Output of a DFT surrogate for materials that may not exist.

compound  symmetry  method  remark  ω_max(Γ) [cm^-1]
CdIn2Se4  Fd-3m  ML-r2SCAN  without LO-TO splitting  215